Surrogate-model predictions

| Formula | Method | Remark | W_sep [J/m²] |
|---|---|---|---|
| P42/mnm Ti2N(110) on P42/mcm AgTaF6(110) | surrogate r²SCAN+rVV10 | this method failed a lab check: work of separation | 2.32 |
| BaSiO3 (001) with a Ta2GaC (0001) overlayer | surrogate r²SCAN+rVV10 | this method failed a lab check: work of separation | 1.04 |
| TiSi2 (111) (Fddd) with a NbIr3 (100) overlayer | surrogate r²SCAN+rVV10 | - | 4.99 |
| CaGa2As2 (10-14) with a ZnSnF6 (01-12) overlayer | surrogate r²SCAN+rVV10 | - | 0.53 |
| In (101)/YAlO3 (010) (orthorhombic perovskite type) stack | surrogate r²SCAN+rVV10 | this method failed a lab check: a work of adhesion's change between two substrates | 1.37 |
| AuZn (111) with a WB2 (0001) overlayer | surrogate r²SCAN+rVV10 | - | 3.32 |
| I4/mmm In(101) on Pnna BiTaO4(010) | surrogate r²SCAN+rVV10 | this method failed a lab check: work of separation | 0.71 |
| Cmc21 Bi2GeO5(100) on Fdd2 Ag2O3(010) | surrogate r²SCAN+rVV10 | - | 1.79 |
| P63/mmc AuSn(0001) on R-3m Pt3Te4(0001) | surrogate r²SCAN+rVV10 | - | 0.67 |
| PbS (111) with a PtSb (10-10) overlayer | surrogate r²SCAN+rVV10 | this method failed a lab check: work of separation | 0.42 |
| Sr2Ta2O7 (010) with a CaAg (001) overlayer | surrogate r²SCAN+rVV10 | this method failed a lab check: work of separation | 1.1 |
| Pd2Ge (10-10) with a tetragonal MoO2 (001) overlayer | surrogate r²SCAN+rVV10 | - | 1.7 |
| Pr2O2Te (103) with a Na (110) overlayer | surrogate r²SCAN+rVV10 | this method failed a lab check: work of separation | 0.59 |
| P63/mmc Pt2B(0001) on I4/mmm Gd2BiO2(103) | surrogate r²SCAN+rVV10 | - | 2.16 |
| Fd-3m YIr2(111) on P4/mcc NbTe4(111) | surrogate r²SCAN+rVV10 | - | 2.67 |
| YPd3 (100) with a MgAu (110) overlayer | surrogate r²SCAN+rVV10 | - | 2.75 |
| AgInS2 (101) with a Li2Te (110) overlayer | surrogate r²SCAN+rVV10 | - | 0.82 |
| Pm-3m LaPb3(111) on P63/mmc ScAl3C3(0001) | surrogate r²SCAN+rVV10 | this method failed a lab check: work of separation | 1.64 |
| RhTe (10-10) with a Sc3InN (110) overlayer | surrogate r²SCAN+rVV10 | - | 2.19 |
| Na (110) with a ZrW2 (100) overlayer | surrogate r²SCAN+rVV10 | - | 1.51 |
| CuInSe2 (103) with a RbAu (110) overlayer | surrogate r²SCAN+rVV10 | - | 0.75 |
| Bi2O2Se (112) with a Ge (111) overlayer | surrogate r²SCAN+rVV10 | - | 0.97 |
| InAs (110) with a V8N (100) overlayer | surrogate r²SCAN+rVV10 | this method failed a lab check: work of separation | 2.97 |
| CaCd2Sb2 (0001) with a CaGa2As2 (10-14) overlayer | surrogate r²SCAN+rVV10 | - | 0.89 |